Machine-learning estimates, not calculations

With surrogate r2SCAN, we obtain for Lu_i in charge state +1 in SiC (3C) a diffusion barrier of 2 eV. Calculations on vacancy-mediated Zr diffusion in ZnTe [F-43m] (zinc-blende, on Zn's site, paired with a vacancy of Zn, charge 0) with ML-estimated r2SCAN yield a migration barrier of 1.46 eV. With estimated r2SCAN, we obtain for iron migration by the interstitial mechanism in ZrO2 [P42/nmc] (tetragonal, charge 0) an activation energy for migration of 1.49 eV.